Estimated by a model fitted to DFT

Within ML-estimated HSE06, As on F's site next to Si on F's site in CaF2 (Fm-3m) is found to have a stabilization energy of the pair in As_F(0) + Si_F(+1) → As_F–Si_F(+1) of 5.16 eV. H at an interstitial site paired with a single K interstitial at nearest-neighbour distance in cubic diamond (C) was studied in ML-estimated HSE06, where its binding energy, neutral complex from neutral partners equals 3.41 eV. Within ML-estimated HSE06, the Cu_Hf-S_O pair in monoclinic HfO2 is found to have a stabilization energy of the pair in Cu_Hf(-1) + S_O(+4) → Cu_Hf–S_O(+3) of 4.6 eV. The V_C defect and interstitial Si side by side in 4H-SiC was studied in estimated HSE06, where its association energy for v_C(-1) + Si_i(0) → v_C–Si_i(-1) equals 5.47 eV. Within ML-HSE06, the 1NN complex of the Be_i defect with a vacancy on the Ge sublattice in diamond-cubic Ge is found to have a binding energy (positive if they attract) (v_Ge(-2) + Be_i(0) → v_Ge–Be_i(-2)) of 2.56 eV. A nearest-neighbor pair of tellurium substituting for oxygen and substitutional phosphorus on the silicon sublattice in alpha-quartz SiO2 (P3221) was studied in estimated HSE06, where its binding energy (positive if they attract) (P_Si(+1) + Te_O(0) → P_Si–Te_O(+1)) equals 0.7 eV. Within surrogate HSE06, Cu substituting for Al adjacent to C substituting for Al in α-Al2O3 (R-3c) is found to have a pair binding energy (C_Al(0) + Cu_Al(-2) → C_Al–Cu_Al(-2)) of 1.01 eV. Mg on Zr's site next to P on Zr's site in monoclinic ZrO2 was studied in ML-HSE06, where its binding energy of the neutral pair equals 3.54 eV. Within ML-HSE06, a vacancy of Sr next to interstitial Cl in tetragonal SrTiO3 (I4/mcm) is found to have an equilibrium binding energy at the conduction band's bottom of 0.52 eV. Within surrogate HSE06, Ge on La's site next to interstitial Be in hexagonal La2O3 (P-3m1) is found to have a binding energy (positive if they attract) (Ge_La(-1) + Be_i(0) → Ge_La–Be_i(-1)) of 1.19 eV. Within estimated HSE06, oxygen at a nitrogen site next to titanium on the boron site in cubic BN is found to have a complex binding energy for total charge 0 of 2.36 eV. Na replacing a Zn atom beside Hf in place of one Zn atom in InGaZnO4 (P2/m) (an ordered alloy) was studied in ML-HSE06, where its association energy for Hf_Zn(+2) + Na_Zn(-1) → Hf_Zn–Na_Zn(+1) equals 0.83 eV.